Within ML-DFT-r2SCAN, monoclinic Ni7GaP2 (Cm) is found to have a (ρλ)_max (worst transport axis) of 20.7 ×10⁻¹⁶ Ω m².
InZnAgSn (P4/nmm) was studied in ML-DFT-r2SCAN, where its (ρλ)_max (worst transport axis) equals 14.8 ×10⁻¹⁶ Ω m².
Within ML-DFT-r2SCAN, tetragonal La5ZrPt2 (I4mm) is found to have a (ρλ)_max (worst transport axis) of 27.1 ×10⁻¹⁶ Ω m².
Within ML-DFT-r2SCAN, Ag3In2PuS6 (C2/m) is found to have a (ρλ)_max (worst transport axis) of 587 ×10⁻¹⁶ Ω m².